film of VNi2Ga on InAs(001) by ML-DFT (r2SCAN) => energy per unit interface area 0.6 J/m^2